According to ML-r2SCAN meta-GGA, the neutral V<sub>Zn</sub> defect in Sc<sub>5</sub>Al<sub>2</sub>ZnGe<sub>5</sub> (space group P3m1) (Zn-rich) has a ΔE<sub>f</sub> without atomic relaxation of 0.96 eV. At the ML-r2SCAN meta-GGA level, a neutral Ti vacancy in TiMo2 (space group P-3m1) (Ti-rich) shows a ΔE<sub>f</sub> without atomic relaxation of 3.59 eV. At the ML-r2SCAN meta-GGA level, the neutral V<sub>La</sub> defect in La<sub>6</sub>Zn<sub>3</sub>PbO<sub>14</sub> (space group Cc) (La-rich) shows a ΔE<sub>f</sub> without atomic relaxation of 14.8 eV. According to ML-r2SCAN meta-GGA, the neutral V<sub>Pd</sub> defect in BaPd<sub>2</sub>P<sub>2</sub> (space group P4/mmm) (Pd-rich) has a ΔE<sub>f</sub> without atomic relaxation of 1.35 eV. According to ML-r2SCAN meta-GGA, the neutral V<sub>Pd</sub> defect in YPd<sub>4</sub>As<sub>2</sub> (space group Cmmm) (Pd-rich) has a ΔE<sub>f</sub> without atomic relaxation of 0.82 eV. At the ML-r2SCAN meta-GGA level, a neutral Cr vacancy in TbCr6Se8 (space group R-3) (Cr-rich) shows a ΔE<sub>f</sub> without atomic relaxation of 0.92 eV. According to ML-r2SCAN meta-GGA, the neutral V<sub>O</sub> defect in HgB<sub>2</sub>O<sub>4</sub> (space group P4<sub>2</sub>/mbc) (O-rich) has a ΔE<sub>f</sub> without atomic relaxation of 4.80 eV. According to ML-r2SCAN meta-GGA, the neutral V<sub>Ge</sub> defect in zinc germanium nitride (space group I-42d) (Ge-rich) has a ΔE<sub>f</sub> without atomic relaxation of 9.2 eV.